Estimates, from a fitted model

Table. ML-estimated average volume per atom [Å^3].
C5Ca6O13Rh, 13.1
NiRb3O4F3 (Cmc2_1), 17.1
NaSc0.94Cr0.06O2, 11.6
Al0.12Ga0.38In0.5As0.2P0.8, 23
In2Ca3Ge3O12, 12.4
C3H5BiS2, 14.1
InLiSe4Sn, 27
VSiAs2O9, 12.5
Au2O5Sr2, 14.6
Er2AgKSe4, 26
K4As4Te12Ge, 34
Gd3Sb5Rh, 25
EuP2IO9, 13.6
Pr2SiSeO4, 15.6
Au4ZrCl6, 25
Sm2P3H3O9, 12.5
KEr2Cu3S5, 20
TaLi3HOF7, 10.5
AsPdPt, 15.3
SmRbTe2 (R-3m), 38
HoRbAs4O12 (P2_1/c), 14.9
Pb2Rh2La, 22
PtMnGd2O5, 12.8
Rh7Bi6Yb2, 20
Fe2SrGe2, 18.6
K2ZnGe2Se6, 28
NdMnAs0.75Sb0.25O, 19.0
TeMoNCl4F5, 21
Fe2Ta2O3, 11.6
Y3Ce5Br, 33
ZnZr3N, 17.1
PAuH5N5ClO, 11.9